{"compound": "Rh7InP3", "space_group": "No. 139", "method": "ML-PBEsol", "N(EF) [per eV per atom]": 0.506}